# Approximate values from a learned model for known or invented materials (not calculations)

We ran ML-r2SCAN meta-GGA on largely disordered AlCu on ZrO2 (remark: a learned potential made the glass) and found that its unrelaxed work of adhesion is 2.2 J/m².
We ran ML-r2SCAN+U, with PBEsol's ε∞ on Al4V3B6Mo2O21 (space group P6_3mc) and found that its static dielectric constant κ is 9.
When the chlorine vacancy in RbZn2BO3Cl2 (space group R32) (in the growth regime where the defect forms most readily) is calculated with ML-r2SCAN with HSE06 band edges (remark: further charges may be stable), the formation energy (EF = Eg/2) is 0.6 eV.
When PtInTiErO7 (space group Cmcm) is calculated with ML-r2SCAN+U (remark: 4f levels left out), the predicted electronic band gap is 1.9 eV.